# Machine-learning estimates for known or invented materials

ML-r2SCAN+rVV10 run on Pm-3m RuAl (110)/Fm-3m ZrN (100) interface finished: contact potential = 2.68 eV
ML-r2SCAN+rVV10 run on YHf3AlZnGa10 (P4mm) finished: interband part of Im ε(ω) at a photon energy of 0.75 eV = 40.3
ML-r2SCAN run on Nb2RuAu (P4/mmm) finished: absorptance averaged over the solar spectrum in the opaque limit = 33.8 %
ML-r2SCAN run on Al3TlP4 (P-43m) finished: magnetic moment per atom = 0.000 μB per atom
ML-r2SCAN+rVV10 run on C10H15N9Cd (C2/m) finished: hole density-of-states effective mass = 8.1 m_0
ML-r2SCAN run on AgMnRh2 (I4/mmm) finished: ratio of absorption cross-section to particle volume for a small sphere suspended in water at wavelengths of 700 to 1350 nm = 3.33 μm²/μm³
ML-r2SCAN run on Ca3Fe3Sn (Cmcm) finished: absorptive part ε_2 of the complex permittivity for 633 nm light = 16.2
ML-r2SCAN with HSE06 band edges run on BeTe (110) covered by TiRh3 (remark: this method failed a lab check) finished: Schottky barrier to the valence band = 0.56 eV
ML-r2SCAN run on Na2AgAs (Cmme) finished: Poisson's ratio (μ) = 0.261
ML-r2SCAN run on SrV2Ge2 (I4/mmm), (001) face finished: mean in-plane tensile surface stress = 0.79 N/m
ML-r2SCAN run on Sr6ScGa(BO3)6 (R-3) finished: predicted hydrostatic deformation potential of the lowest direct gap (dE/d ln V) = -3.52 eV
ML-r2SCAN run on Ac2TaNbO8 (Cmc21), at 300 K finished: lattice thermal conductivity = 1.79 W/m·K